Values estimated by a neural network:

Compound, Space group, Case, Method, Remark, Transition level above valence band (0/-1) [eV]
BaAlBiB2O7, I212121, K on Ba's site, ML-r2SCAN with HSE06 band edges, further charges may be stable, 1.0